| Compound | Symmetry | Theory | Shear modulus [GPa] |
|---|---|---|---|
| Sr6Y2P2Br9 | Pm-3m | ML-r2SCAN+rVV10 | 20.9 |
| V4Cr4SiGe7 | P4mm, No. 99 | ML-r²SCAN | 110 |
| Ca2NiAg | Imma, No. 74 | ML-GGA-PBEsol | 20.4 |
| Sr2MgP2 | Cmc21, No. 36 | ML-r²SCAN | 30.5 |
| Pt2Ga3In | I41/amd, No. 141 | ML-r²SCAN | 25.3 |
| LiPuO2 | P-62m, No. 189 | ML-r²SCAN | 55 |
| Ni4PdPt | P4/mmm, No. 123 | ML-r²SCAN | 90 |
| YScRuO7 | C2/c, No. 15 | ML-r2SCAN+rVV10 | 42.3 |
| GaGe2Sb | Pmma | ML-r2SCAN+rVV10 | 38.3 |
| PdNi5Ga | P4/mmm, No. 123 | ML-r²SCAN | 69 |
| Li4Cu3Si3Sb2O16 | P1, No. 1 | ML-r2SCAN+U | 52 |
| Mg12Ti12In3B10O17 | Amm2, No. 38 | ML-r²SCAN | 105 |
| PrRhSi | P21/c, No. 14 | ML-r²SCAN | 35.0 |
| Mo3Rh4 | Cmcm | ML-r²SCAN | 135 |
| Y2Co3Ni | R-3m, No. 166 | ML-r²SCAN | 42.1 |
| HfRuGa | P-62m | ML-GGA-PBEsol | 85 |
| AcBi16Sc15O48 | R3, No. 146 | ML-r²SCAN | 48.7 |
| TlBaF5 | Pbcm, No. 57 | ML-r2SCAN+rVV10 | 26.0 |
| Ga3PtB8 | Pm-3m, No. 221 | ML-r²SCAN | 61 |
| La2MgZn4AgRuAu3 | P-4m2 | ML-r²SCAN | 23.4 |
| La26Ti3In6Ga4Ir4 | P4/mmm, No. 123 | ML-r²SCAN | 22.5 |
| Mg14Sc15Sn14Mo | F222, No. 22 | ML-r²SCAN | 41.8 |
| Ba8RhN2 | C2/m, No. 12 | ML-r2SCAN+rVV10 | 4.39 |
| TiMo3C4 | R3m, No. 160 | ML-r²SCAN | 230 |